{"formula": "1L arsenene in contact with PdBi2", "xc": "ML-r2SCAN+rVV10", "ideal work of separation (unrelaxed) [J/m2]": 0.3}
{"formula": "1L Sb2Te3 in contact with TaN(110)", "xc": "ML-r2SCAN+rVV10", "ideal work of separation (unrelaxed) [J/m2]": 3.0}
{"formula": "1L InSe in contact with Sb(01-12)", "xc": "ML-r2SCAN+rVV10", "ideal work of separation (unrelaxed) [J/m2]": 0.3}
{"formula": "1L ZrS2 in contact with CoSi2(110)", "xc": "ML-r2SCAN+rVV10", "ideal work of separation (unrelaxed) [J/m2]": 0.8}
{"formula": "1L MoSe2 in contact with Zn(0001)", "xc": "ML-r2SCAN+rVV10", "ideal work of separation (unrelaxed) [J/m2]": 0.5}
{"formula": "monolayer GaTe on TaSe2", "xc": "ML-r2SCAN+rVV10", "ideal work of separation (unrelaxed) [J/m2]": 0.3}
{"formula": "1L PtSe2 in contact with Sc(0001)", "xc": "ML-r2SCAN+rVV10", "ideal work of separation (unrelaxed) [J/m2]": 3.8}
{"formula": "1L ZrS2 in contact with Ag(110)", "xc": "ML-r2SCAN+rVV10", "ideal work of separation (unrelaxed) [J/m2]": 0.9}
{"formula": "1L phosphorene in contact with Ti(10-11)", "xc": "ML-r2SCAN+rVV10", "ideal work of separation (unrelaxed) [J/m2]": 6.2}
{"formula": "monolayer GaTe on VN(100)", "xc": "ML-r2SCAN+rVV10", "ideal work of separation (unrelaxed) [J/m2]": 0.4}
{"formula": "1L α-In2Se3 (tetrahedral In down) in contact with 1T-TaSe2", "xc": "ML-r2SCAN+rVV10", "ideal work of separation (unrelaxed) [J/m2]": 0.2}
{"formula": "1L GaSe in contact with ZrSiS", "xc": "ML-r2SCAN+rVV10", "ideal work of separation (unrelaxed) [J/m2]": 0.3}
{"formula": "1L SnO in contact with Ir(110)", "xc": "ML-r2SCAN+rVV10", "ideal work of separation (unrelaxed) [J/m2]": 3.0}
{"formula": "1L SnSe2 in contact with Td-WTe2", "xc": "ML-r2SCAN+rVV10", "ideal work of separation (unrelaxed) [J/m2]": 0.3}
{"formula": "1L HfSe2 in contact with VTe2", "xc": "ML-r2SCAN+rVV10", "ideal work of separation (unrelaxed) [J/m2]": 0.3}
{"formula": "monolayer MoSi2N4 on Pb(100)", "xc": "ML-r2SCAN+rVV10", "ideal work of separation (unrelaxed) [J/m2]": 0.3}